According to ML-r2SCAN with HSE06's shift, SiHfOxNy glass (Si:Hf = 69:31, O:N = 94:6) (remark: a learned potential made the glass; this method failed a lab check) has a refractive index at 633 nm of 1.680.
According to ML-r2SCAN with HSE06's shift, SiNaOxNy glass (Si:Na = 85:15, O:N = 26:74) (remark: a learned potential made the glass; this method failed a lab check) has a refractive index at 633 nm of 1.863.
At the ML-r2SCAN with HSE06's shift level, Ga0.55Pb0.29Al0.16O1.355 glass (remark: a learned potential made the glass; this method failed a lab check) shows a refractive index at 633 nm of 2.002.
According to ML-r2SCAN with HSE06's shift, SiSrLaOxNy glass (Si:Sr:La = 69:17:14, O:N = 37:63) (remark: a learned potential made the glass; this method failed a lab check) has a refractive index at 633 nm of 1.951.
At the ML-r2SCAN with HSE06's shift level, WTiOxNy glass (W:Ti = 88:12, O:N = 62:38) (remark: a learned potential made the glass; this method failed a lab check) shows a refractive index at 633 nm of 2.416.
At the ML-r2SCAN with HSE06's shift level, glassy tin zinc silicon indium oxide (Zn/(Sn+Zn+Si+In) = 0.18, Si/(Sn+Zn+Si+In) = 0.14, In/(Sn+Zn+Si+In) = 0.12) (remark: a learned potential made the glass; this method failed a lab check) shows a refractive index at 633 nm of 1.985.
According to ML-r2SCAN with HSE06's shift, glassy aluminum zirconium silicon oxide (Zr/(Al+Zr+Si) = 0.38, Si/(Al+Zr+Si) = 0.11) (remark: a learned potential made the glass; this method failed a lab check) has a refractive index at 633 nm of 1.879.
At the ML-r2SCAN with HSE06's shift level, amorphous Zr94Ag6 oxide (remark: a learned potential made the glass; this method failed a lab check) shows a refractive index at 633 nm of 2.216.